Estimated by a model fitted to DFT

| Formula | Theory | Remark | Work of separation per unit area [J/m2] |
|---|---|---|---|
| Cr<sub>2</sub>AlC(10-10) (P6<sub>3</sub>/mmc)/VN(100) (Fm-3m) | ML-estimated r2SCAN+rVV10 | - | 1.41 |
| Fm-3m TbAs(100) on Pm-3m LaAlO3(110) | ML-estimated r2SCAN+rVV10 | this method failed a lab check: work of separation | 0.94 |
| ZnO(10-10) (P6<sub>3</sub>mc)/AlN(11-20) (P6<sub>3</sub>mc) | ML-estimated r2SCAN+rVV10 | - | 2.15 |
| Fm-3m NiO(100) on I4/mmm K2MgH4(001) | ML-estimated r2SCAN+rVV10 | - | 0.61 |